Rough figures, taken from calculations and perturbed at random.

In approximate DFT-r2SCAN, the (-/0) charge transition level above the VBM associated with W on Hf's site next to interstitial H in monoclinic HfO2 (P21/c) is about 4.1 eV.
Result for the (Li_Be + V_O) complex in alpha-beryllium oxide (remark: Li_Be–v_O(-3) is lower with its parts further apart; some electrons of Li_Be–v_O(-4) may be the host's own; Li_Be–v_O(-4) has rearranged away from the named sites; Li_Be–v_O(-4) may not be converged), approximate PBE0 level, (4-/3-) charge transition level above the VBM: 9.57 eV.
System: F_i in α-quartz silica (P3221, No. 154) (remark: F_i(+1) can rearrange into a lower defect; F_i can rearrange into a lower defect); functional: approximate DFT-HSE06; (0/+) charge transition level above the VBM: about 0.91 eV.
Turning to the (V_O + H_i) complex in hafnon (hafnium silicate) (remark: the atom fills the vacancy), the approximate DFT-r2SCAN (+/3+) charge transition level above the VBM amounts to 1.09 eV.
The approximate DFT-r2SCAN data give the (-/0) charge transition level above the VBM for the (La_Zr + W_Hf) complex in monoclinic ordered Hf0.5Zr0.5O2 (Pc, No. 7, ordered alloy phase) as about 3.00 eV.
Property: (-/0) charge transition level above the VBM; system: the (Ga_As + V_As) complex in zinc-blende gallium arsenide (F-43m, No. 216) (remark: Ga_As–v_As can rearrange into a lower defect); approximate DFT-HSE06 value: about 0.86 eV.
